compound & functional & valence offset (film less substrate) [eV] \\
\hline
KF(100) [Fm-3m] grown on CdTe(110) [F-43m], coincidence cell 2 & ML-r2SCAN+rVV10 with HSE06 band edges & -3.7 \\